Approximate values: calculated results with some random noise added.

For a nearest-neighbor Pt_Si–Sb_Si pair in Si, the binding energy (positive if they attract) (Pt_Si(-1) + Sb_Si(+1) → Pt_Si–Sb_Si(0)) expected from approximate HSE is about 0.2 eV.
As for the BaSnF6(01-12)/BaAgP(10-12) interface, the conduction offset (film less substrate) with approximate r²SCAN+rVV10 with HSE06 band edges comes out at -0.47 eV.
For the migration barrier (in all three dimensions) of potassium interstitial migration in Al1 As1 (singly positive), approximate r²SCAN yields 1.18 eV.
What does approximate PBE0 give for the transition level above valence band (+3/+1) of a nearest-neighbor F_O–Si_Zn pair in O1 Zn1 (remark: F_O–Si_Zn(+1) has rearranged away from the named sites; at or just beyond a band edge in HSE06)? 3.0 eV.
Within approximate r²SCAN+rVV10 with HSE06 band edges, the electron barrier from the lower sheet into the upper for the SnS2/GeI2 vdW heterojunction comes to -1.27 eV.
Within approximate r²SCAN, the transition level above valence band (+4/+2) for a nearest-neighbor V_Te–V_Te pair in Cd1 Te1 comes to 0.42 eV.
For sodium interstitial migration in N2 O1 Si2 (Cmc2_1, orthorhombic, orthorhombic, singly positive), the migration barrier (along [0 0 1]) expected from approximate r²SCAN is about 0.5 eV.
For a system consisting of a nearest-neighbor V_Ge–V_O pair in rutile GeO2 (remark: v_Ge–v_O can rearrange into a lower defect; v_Ge(0) can rearrange into a lower defect; the host may rearrange around v_Ge(0); v_Ge can rearrange into a lower defect), the approximate HSE binding energy (positive if they attract) (between neutral defects) is 4.93 eV.
In this work, the segregation energy (from the interior of Si0.75Ge0.25) for an interstitial sodium impurity at the film-substrate interface of Si0.75Ge0.25 on Si(001) (0.84·10¹⁴ at./cm²) (remark: the alloy is an ordered stand-in) at the approximate r²SCAN level is 0.0 eV.
In this work, the binding energy (positive if they attract) (C_N(0) + O_N(+1) → C_N–O_N(+1)) for a nearest-neighbor C_N–O_N pair in h-BN (P6_3/mmc, hexagonal) at the approximate PBE0 level is about 0.34 eV.
Note that the approximate HSE binding energy (positive if they attract) (Fermi level at the conduction band's bottom) for a nearest-neighbor Al_Si–Y_Hf pair in Hf1 O4 Si1 (I4_1/amd, tetragonal) is about -0.32 eV.
Approximate r²SCAN puts the segregation energy (from the interior of GaAs) for an interstitial hydrogen impurity at the film-substrate interface of GaAs on Ge(001) (0.78·10¹⁴ at./cm²) (remark: another sort of site lies lower) at about -0.54 eV.
Checked the approximate HSE binding energy (positive if they attract) (between neutral defects) for Ga on In's site next to Sn on In's site in bixbyite In2O3 (Ia-3) and got -0.39 eV.
System: a nearest-neighbor In_Si–Cr_i pair in Si; functional: approximate HSE; binding energy (positive if they attract) (Fermi level at mid-gap): 0.60 eV.
For the migration barrier (within the (0 0 1) plane) of tin interstitial migration in Ga1 N1 (doubly positive), approximate r²SCAN yields about 0.96 eV.
The table lists the approximate r²SCAN migration barrier (along [0 0 1]) for vanadium interstitial migration in N2 O1 Si2 (Cmc2_1, orthorhombic, orthorhombic, doubly positive, unpaired electrons: 3) as 0.72 eV.
Approximate r²SCAN+rVV10 work of separation for I41/amd Mo2N(100) on P63/mmc Ti2AlN(0001): about 5.0 J/m².
The binding energy (positive if they attract) (between neutral defects) obtained with approximate HSE for a nearest-neighbor Y_Ti–V_O pair in anatase TiO2 (remark: Y_Ti–v_O(+1) is lower with its parts further apart) is 2.5 eV.
